Learned estimates of DFT results (not calculations):

Q: What does ML-r2SCAN+rVV10 give for Ga5P3Se3 in Cc (remark: without LO-TO splitting)?
A: The maximum zone-center phonon frequency (no LO-TO splitting) is 390 cm^-1.

Q: What does ML-HSEsol give for AlGaOs in Fdd2, No. 43 (remark: without LO-TO splitting)?
A: The maximum zone-center phonon frequency (no LO-TO splitting) is 424 cm^-1.